Estimates from a network trained on simulations for known or invented materials

Task: estimate the ML-r2SCAN+rVV10 result for a Td-MoTe2 contact to ML MoSi2N4.
Answer: ideal work of separation (unrelaxed) 0.3 J m-2

Task: estimate the ML-r2SCAN+rVV10 result for a VTe2 contact to ML GaSe.
Answer: ideal work of separation (unrelaxed) 0.3 J m-2

Task: estimate the ML-r2SCAN+rVV10 result for a Mg (10-10) contact to ML WS2.
Answer: ideal work of separation (unrelaxed) 0.5 J m-2

Task: estimate the ML-r2SCAN+rVV10 result for monolayer PdSe2 on Pd(100).
Answer: ideal work of separation (unrelaxed) 1.9 J m-2